Ra2YbNbO6 [Cm]
functional: ML-hybrid DFT (HSE06)
predicted band gap: 4.5 eV

In0.125Ga0.875N/AlN on Al0.1875Ga0.8125N(10−10)
functional: ML-HSE06 + SOC
remark: this method failed a lab check
electron barrier from the first layer into the second: 1.5 eV

RuCrGdO6 [Cc]
functional: ML-DFT (r2SCAN)
shear modulus: 64 GPa

half-Heusler VFeSb(110)/pyrochlore La2Zr2O7(110) heterointerface
functional: ML-r2SCAN+rVV10 with HSE06 band edges
valence offset (film less substrate): 3.2 eV

AlGaAs2(110)/Nb3In interface
functional: ML-DFT (r2SCAN)
interface energy: 0.6 J/m²

Hf–Ga–O glass (28.8 at.% Hf, 5.5 at.% Ga and 65.8 at.% O)
functional: ML-r2SCAN+rVV10
remark: a learned potential made the glass
Young's modulus: 146 GPa

Cs3YP2O8 [P2_1], point defect F_O, at the defect's most favorable μ limit
functional: ML-r2SCAN with HSE06 band edges
remark: further charges may be stable
formation energy with Fermi level in mid gap: 0.7 eV

BeGeP2 [Pca2_1]
functional: ML-DFT (r2SCAN)
energy of formation: -0.3 eV/atom

Ge–Zn–W–O glass (19.3 at.% Ge, 7 at.% Zn, 7 at.% W and 66.7 at.% O)
functional: ML-r2SCAN with HSE06's shift
remark: a learned potential made the glass; this method failed a lab check
predicted Tauc gap: 4.4 eV

ScMg2PN4 [Pmn2_1], point defect Sc_N
functional: ML-r2SCAN with HSE06 band edges
remark: further charges may be stable
transition level above valence band (0/-1): 3.4 eV

V3RhAl2O12 [Amm2]
functional: ML-r2SCAN+U
remark: without LO-TO splitting
top optical phonon: 1022 cm-1

CuRh4Sc3 [P4/mmm], (115) surface
functional: ML-RPBE
adsorption energy of O by RPBE: -1.2 eV